Surrogate-model predictions

When the Ca-on-Hf substitution immediately neighbouring the Br-on-O substitution in m-HfO2 is calculated with ML-predicted HSE06, the pair binding energy (Br_O(-1) + Ca_Hf(-2) → Br_O–Ca_Hf(-3)) is 0.43 eV.
When a Cu interstitial paired with a H atom at an interstitial site in α-Al2O3 is calculated with surrogate HSE06, the pair binding energy at total charge 0 is 1.27 eV.